{"formula": "ScAlN2(010) [Pmc21] [wurtzite (10-10)] deposited on Y2Ti2O7(110) [Fd-3m]", "xc": "ML-r²SCAN+rVV10", "remark": "this method failed a lab check", "work of separation [J/m^2]": 1.63}
{"formula": "P42/nmc HfO2(001) on Cmcm CsCuO(100)", "xc": "ML-r²SCAN+rVV10", "remark": "this method failed a lab check", "work of separation [J/m^2]": 0.82}
{"formula": "CaSnO3(010) [Pnma] deposited on InP(100) [F-43m]", "xc": "ML-r²SCAN+rVV10", "remark": "this method failed a lab check", "work of separation [J/m^2]": 1.55}
{"formula": "ScPO4(110) [I41/amd] deposited on Ba2ZrS4(001) [I4/mmm]", "xc": "ML-r²SCAN+rVV10", "remark": "this method failed a lab check", "work of separation [J/m^2]": 0.51}
{"formula": "BN(0001) [P63/mmc] deposited on SrCO3(101) [Pnma]", "xc": "ML-r²SCAN+rVV10", "remark": "this method failed a lab check", "work of separation [J/m^2]": 0.35}
{"formula": "Pm-3n Mo3Ge(100) on P63/mmc Cd(0001)", "xc": "ML-r²SCAN+rVV10", "remark": "this method failed a lab check", "work of separation [J/m^2]": 2.27}
{"formula": "KMgF3(110) [Pm-3m] deposited on Ga2AsP(001) [P-4m2] [zincblende (100)]", "xc": "ML-r²SCAN+rVV10", "remark": "this method failed a lab check", "work of separation [J/m^2]": 0.54}
{"formula": "BaAu2P4(001) [Fddd] deposited on In2Ge2O7(010) [C2/m], coincidence cell 3", "xc": "ML-r²SCAN+rVV10", "remark": "this method failed a lab check", "work of separation [J/m^2]": 1.42}
{"formula": "V2B3(010) [Cmcm] deposited on FeF2(101) [P42/mnm]", "xc": "ML-r²SCAN+rVV10", "remark": "this method failed a lab check", "work of separation [J/m^2]": 2.54}
{"formula": "RuSi(100) [P213] deposited on WN(10-12) [P-6m2]", "xc": "ML-r²SCAN+rVV10", "remark": "this method failed a lab check", "work of separation [J/m^2]": 4.65}
{"formula": "Rh2P(110) [Fm-3m] deposited on NiSi(001) [Pnma]", "xc": "ML-r²SCAN+rVV10", "remark": "this method failed a lab check", "work of separation [J/m^2]": 3.30}
{"formula": "CaGe2O5(100) [P-1] deposited on TiN(100) [Fm-3m]", "xc": "ML-r²SCAN+rVV10", "remark": "this method failed a lab check", "work of separation [J/m^2]": 1.70}
{"formula": "Rh2O3(100) [Pbcn] deposited on La2SiO5(010) [P21/c]", "xc": "ML-r²SCAN+rVV10", "remark": "this method failed a lab check", "work of separation [J/m^2]": 1.44}
{"formula": "ScPd3(111) [Pm-3m] deposited on Bi(111) [Fm-3m]", "xc": "ML-r²SCAN+rVV10", "remark": "this method failed a lab check", "work of separation [J/m^2]": 2.00}
{"formula": "Au(111) [Fm-3m] deposited on GdNbO4(110) [C2/c]", "xc": "ML-r²SCAN+rVV10", "remark": "this method failed a lab check", "work of separation [J/m^2]": 0.74}
{"formula": "IrSi(010) [Pnma] deposited on Zn2PN3(100) [Cmc21], coincidence cell 2", "xc": "ML-r²SCAN+rVV10", "remark": "this method failed a lab check", "work of separation [J/m^2]": 2.12}
{"formula": "AuSn4(001) [Ccce] deposited on GaAs(111)A [F-43m], coincidence cell 3", "xc": "ML-r²SCAN+rVV10", "remark": "this method failed a lab check", "work of separation [J/m^2]": 1.01}
{"formula": "NaI(110) [Fm-3m] deposited on WSe2(0001) [P63/mmc]", "xc": "ML-r²SCAN+rVV10", "remark": "this method failed a lab check", "work of separation [J/m^2]": 0.20}
{"formula": "CuAu(101) [P4/mmm] deposited on Y2C(0001) [R-3m]", "xc": "ML-r²SCAN+rVV10", "remark": "this method failed a lab check", "work of separation [J/m^2]": 3.12}
{"formula": "Pt(111) [Fm-3m] deposited on KDyS2(10-11) [R-3m]", "xc": "ML-r²SCAN+rVV10", "remark": "this method failed a lab check", "work of separation [J/m^2]": 1.28}
{"formula": "SrCO3(101) [Pnma] deposited on GaAs(110) [F-43m]", "xc": "ML-r²SCAN+rVV10", "remark": "this method failed a lab check", "work of separation [J/m^2]": 0.47}
{"formula": "F-43m CdSe(110) on Cmc21 Zn2PN3(100)", "xc": "ML-r²SCAN+rVV10", "remark": "this method failed a lab check", "work of separation [J/m^2]": 0.57}
{"formula": "Pd(100) [Fm-3m] deposited on HfO2(001) [P42/nmc]", "xc": "ML-r²SCAN+rVV10", "remark": "this method failed a lab check", "work of separation [J/m^2]": 1.38}
{"formula": "Pnma SrHfO3(001) on P21/m HfSe3(001)", "xc": "ML-r²SCAN+rVV10", "remark": "this method failed a lab check", "work of separation [J/m^2]": 0.39}
{"formula": "Ru(0001) [P63/mmc] deposited on Au(110) [Fm-3m]", "xc": "ML-r²SCAN+rVV10", "remark": "this method failed a lab check", "work of separation [J/m^2]": 3.33}
{"formula": "Pm-3m ScAl3(100) on Fm-3m NaBr(100)", "xc": "ML-r²SCAN+rVV10", "remark": "this method failed a lab check", "work of separation [J/m^2]": 0.42}
{"formula": "C(0001) [P63/mmc] deposited on Ba3P2O8(0001) [R-3m], coincidence cell 2", "xc": "ML-r²SCAN+rVV10", "remark": "this method failed a lab check", "work of separation [J/m^2]": 0.30}
{"formula": "Ia-3 Sc2O3(110) on R-3m KSmS2(0001), fit 3", "xc": "ML-r²SCAN+rVV10", "remark": "this method failed a lab check", "work of separation [J/m^2]": 0.49}
{"formula": "CaTe(100) [Fm-3m] deposited on TlScO2(0001) [R-3m]", "xc": "ML-r²SCAN+rVV10", "remark": "this method failed a lab check", "work of separation [J/m^2]": 0.33}
{"formula": "Cs2P3(001) [Fmmm] deposited on FeSn(0001) [P6/mmm]", "xc": "ML-r²SCAN+rVV10", "remark": "this method failed a lab check", "work of separation [J/m^2]": 0.51}
{"formula": "Sr3BiN(110) [Pm-3m] deposited on CdS(110) [F-43m]", "xc": "ML-r²SCAN+rVV10", "remark": "this method failed a lab check", "work of separation [J/m^2]": 0.96}
{"formula": "LiGa(111) [Fd-3m] deposited on LaAlO3(0001) [R-3c]", "xc": "ML-r²SCAN+rVV10", "remark": "this method failed a lab check", "work of separation [J/m^2]": 1.09}